Every entry in this file is a machine-learned estimate of what the listed functional would return, not a calculated or measured result. Some random noise has been added.

Property: association energy (energy released on pairing, with all species neutral); system: the Sr-on-Si substitution and Mn at an interstitial site on neighbouring sites in silicon; estimated HSE06 value: 2.2 eV.
The estimated HSE06 value of the neutral binding energy (referenced to the two isolated neutral defects, positive if pairing is favoured) for the Ta_i defect and interstitial Zr on neighbouring sites in SiGe, ordered as zinc blende (the real alloy is random) is 1.1 eV.
Estimated HSE06 puts the interstitial-to-cluster binding energy for a single Nb interstitial added to the vacancy-dopant cluster Sn4V in silicon (remark: all defects neutral) at 1.17 eV.
Within estimated HSE06, the interstitial-to-cluster binding energy for a monovacancy with four Mg substituted in its first shell in silicon with an interstitial Au atom attached (remark: all defects neutral) comes to 4.3 eV.
For reference, the estimated HSE06 trapping energy (energy released when the neutral cluster binds one more neutral interstitial) for the complex formed when one Nb atom in an interstitial position joins the GaV cluster in germanium is about 2.73 eV.
